Estimates, from a fitted model

# ML-estimated thermal conductivity κ [W/m·K]; ML-estimated volume per atom [Å³]; ML-estimated highest phonon frequency [cm⁻¹]
TlNaLi2F6 1.80 11.95 540
KNdMo2O8 2.65 14.86 920
Ni4HfP2 (P4_2/mnm, no. 136) 9.9 12.22 400
Fe0.92Ru0.08As 2.97 13.99 310
K3BTe3 0.92 37.0 730
SnZn2Se4 2.41 25.4 240
Hf2Ho2S7 1.05 21.3 380
AlInSrSe4 0.93 28.0 380
AgRbSe 0.88 28.4 150
Pb3Cs5Br11 0.333 41.1 120
SmNaTe2 1.60 32.5 150
AgNdS2 1.01 22.3 270
SbF5 2.57 15.06 750
NiSb3 21.3 23.1 230
MgCr2As2 8.5 16.97 300
Cd0.26Sr0.74F2 2.20 15.11 370